Surrogate-model predictions for materials that may not exist:

According to ML-r2SCAN+rVV10 with HSE06 band edges, Tl(0001) on top of Nb2O5(111) has a Schottky barrier Φn of 0.5 eV.